Estimates, from a fitted model

ML-estimated low-frequency dielectric constant:
Sn0.63Pb0.37Se is 232
Be$_{0.31}$Zn$_{0.69}$O is 8.1
Rb$_{6}$Na$_{6}$Dy$_{2}$Ir$_{3}$O$_{15}$ is 10.3
FeIrO$_{4}$ is 18.9
YAgS$_{2}$ is 14.1
Ca$_{4}$ErSc$_{3}$O$_{10}$ is 18.2
tetragonal Mn$_{2}$EuNbO$_{6}$ (I4/m) is 27.9
tetragonal Hg$_{0.98}$Zn$_{0.02}$As$_{2}$ (I4$_{1}$22) is 23.0
Sr$_{2}$Ti$_{2}$NiO$_{7}$ is 28.1
DyHoO$_{3}$ is 18.7
K2HfTe3O12 is 11.8
ZnMoS$_{4}$ is 8.1
K$_{2}$CuBr$_{4}$ is 5.9
MnCoBi$_{2}$O$_{6}$ is 28.8
CuGa2Te4 is 12.7
orthorhombic DyRuO$_{3}$ (Pnma) is 15.2